About these data: all values are estimated by a machine-learned model of the named method and are neither calculated nor measured. Some random noise has been added.

For the Sc_Cu substitutional defect adjacent to one Li atom in place of a host Cu atom in Cu2O (Pn-3m) (remark: all defects neutral), we find the ML-predicted HSE06 pairwise binding energy to be about 1.14 eV.
The ML-predicted HSE06 number for the pair binding energy of interstitial Pd and a single Pd interstitial on neighbouring sites in bulk 2H-WSe2 (remark: all defects neutral) is about 0.67 eV.
The ML-predicted HSE06 value of the pair binding energy (neutral charge states, negative if unbound) for diamond with the Al interstitial sitting right next to substitutional Cr is 5.1 eV.
For an extra Ta atom between lattice sites in the first coordination shell of C at a site normally held by Ce in CeO2 (Fm-3m), ML-predicted HSE06 gives the complex binding energy (sum of the two neutral formation energies minus that of the neutral pair) as 5.3 eV.
The value we adopt for the ML-predicted HSE06 neutral-state binding energy of a single Mn atom replacing N in the first coordination shell of the Ag_i defect in orthorhombic Si2N2O is 3.70 eV.
The ML-predicted HSE06 result for the pair binding energy (neutral charge states, negative if unbound) of the nearest-neighbour pair of Se substituting for O and As at a site normally held by O in quartz-type GeO2 is 0.3 eV.
ML-predicted HSE06 puts the neutral-pair binding energy (positive when the pair is more stable than its separate neutral parts) for a pair of adjacent defects in tetragonal SrTiO3 comprising an extra Nb atom between lattice sites and interstitial Al at 0.8 eV.
In the ML-predicted HSE06 description of Sn at a site normally held by Si next to the V_C defect in 4H-SiC, the association energy (energy released on pairing, with all species neutral) is 1.9 eV.
The ML-predicted HSE06 functional places the complex binding energy (sum of the two neutral formation energies minus that of the neutral pair) for an interstitial H atom as a nearest neighbour of Si substituting for S in WS2 (P63/mmc) at 2.3 eV.
The ML-predicted HSE06 result for the neutral-pair binding energy of the Au_Al substitutional defect with Cl at a site normally held by N as its nearest neighbour in AlN is 5.2 eV.
ML-predicted HSE06 predicts the pairwise binding energy for the 1NN complex of C on the Mo sublattice with a single S vacancy in bulk 2H-MoS2 (remark: all defects neutral) to be 1.71 eV.
At the ML-predicted HSE06 level, the pair dissociation energy (energy needed to split the neutral pair into isolated neutral defects) for Co at a site normally held by Cd directly beside a single Cd vacancy in zinc-blende CdTe is 0.9 eV.
Using ML-predicted HSE06, we find that the binding energy for a pair of adjacent defects in La2O3 comprising a single Ta interstitial and an extra Cl atom between lattice sites (remark: all defects neutral) is 4.0 eV.
